{"compound": "MoSe2(0001)/ferroelectric orthorhombic HfO2(210) heterostructure", "method": "ML-r2SCAN+rVV10 with HSE06 band edges", "valence offset (film less substrate) [eV]": 2.0}
{"compound": "ZnSb(100)/CoCr2O4(100) heterostructure", "method": "ML-r2SCAN+rVV10 with HSE06 band edges", "valence offset (film less substrate) [eV]": 1.9}
{"compound": "SrTe(100)/Ge(111) heterostructure, fit 2", "method": "ML-r2SCAN+rVV10 with HSE06 band edges", "valence offset (film less substrate) [eV]": -1.5}
{"compound": "FeSe2(101)/ZnRh2O4(100) heterostructure", "method": "ML-r2SCAN+rVV10 with HSE06 band edges", "valence offset (film less substrate) [eV]": 0.6}
{"compound": "Fm-3m PrN(100) on F-43m VFeSb(110)", "method": "ML-r2SCAN+rVV10 with HSE06 band edges", "remark": "4f levels left out", "valence offset (film less substrate) [eV]": -0.2}
{"compound": "Sb2Te2Se(0001)/hexagonal CdSe(10-10) heterostructure", "method": "ML-r2SCAN+rVV10 with HSE06 band edges", "valence offset (film less substrate) [eV]": 0.9}
{"compound": "KAgO(110)/YScO3(110) heterostructure", "method": "ML-r2SCAN+rVV10 with HSE06 band edges", "valence offset (film less substrate) [eV]": 0.1}
{"compound": "C2/m MnPS3(001) on P63/mmc BaNiO3(11-20)", "method": "ML-r2SCAN+rVV10 with HSE06 band edges", "valence offset (film less substrate) [eV]": 0.5}
{"compound": "GeAsSe(001)/SnO2(110) heterostructure", "method": "ML-r2SCAN+rVV10 with HSE06 band edges", "valence offset (film less substrate) [eV]": 2.4}
{"compound": "Amm2 BaTiO3(010) on P4/nmm LaOF(100), fit 2", "method": "ML-r2SCAN+rVV10 with HSE06 band edges", "valence offset (film less substrate) [eV]": -0.3}
{"compound": "TiPtGe(110)/Ba4Ta2O9(0001) heterostructure", "method": "ML-r2SCAN+rVV10 with HSE06 band edges", "valence offset (film less substrate) [eV]": 3.4}
{"compound": "RbLaS2(10-14)/GaAs(110) heterostructure", "method": "ML-r2SCAN+rVV10 with HSE06 band edges", "valence offset (film less substrate) [eV]": -1.4}
{"compound": "P-4m2 HgCdTe2(100) [zincblende (110)] on P-3m1 BaMg2Sb2(0001)", "method": "ML-r2SCAN+rVV10 with HSE06 band edges", "valence offset (film less substrate) [eV]": -0.2}
{"compound": "Na4OI2(001)/KLaO2(0001) heterostructure", "method": "ML-r2SCAN+rVV10 with HSE06 band edges", "valence offset (film less substrate) [eV]": -2.5}
{"compound": "P4/nmm TmOI(001) on Pnnm FeAs2(010)", "method": "ML-r2SCAN+rVV10 with HSE06 band edges", "remark": "4f levels left out", "valence offset (film less substrate) [eV]": -1.0}
{"compound": "ZnAl2O4(100)/AlAs(110) heterostructure", "method": "ML-r2SCAN+rVV10 with HSE06 band edges", "valence offset (film less substrate) [eV]": -3.3}